ML-DFT (r2SCAN) gives DyP2AuCl (space group I4/mmm) a ⟨ε2^inter⟩ (800–2500 nm) of 7.
ML-DFT (r2SCAN) predicts that Pt3Ga2Al (space group Cmcm) has a minimum unscreened plasma frequency of 4.9 eV.
ML-r2SCAN+U predicts that ZnFe4Ni2Bi2O13 (space group R-3m) has a ferromagnetic stabilization energy relative to the lowest competing magnetic order of -90 meV per magnetic atom.
ML-r2SCAN shifted to the HSE06 gap predicts that Ba3Y2GaSbO6 (space group P4/nmm) has an E_onset (direct absorption, α = 10/μm) of 2.5 eV.
ML-DFT (r2SCAN) gives Ca2Zr2Si2C (space group Pmmm) a R at λ = 633 nm of 45 %.
ML-DFT (r2SCAN) predicts that Ca2PdV4Ge3 (space group P-4m2) has an interband imaginary permittivity ε″ at 2 eV of 19.
ML-r2SCAN+rVV10 predicts that a neutral vacant Gd site in matlockite-type gadolinium oxychloride (under gadolinium-rich conditions) has a change in net magnetisation of 4.8 μ_B.
ML-DFT (r2SCAN) gives SrAl4Ag5Sn2 (space group Cmm2) an elastic constant C33 of 124 GPa.
ML-DFT (r2SCAN) predicts that MgNiIn3 (space group P21/m) has a density of electronic states at εF of 0.35 per eV per atom.
ML-DFT (r2SCAN) predicts that Sc2Ni (space group Cmcm) has an electrical resistivity times electron mean free path (ρ·λ) for transport along the best axis of 10 ×10⁻¹⁶ Ω m².
ML-r2SCAN+rVV10 predicts that AsOF (space group Cc) has a Debye temperature from the mean phonon frequency of 605 K.
ML-DFT (r2SCAN) predicts that Gd16Bi15PO48 (space group R3) has an elastic constant C11 of 137 GPa.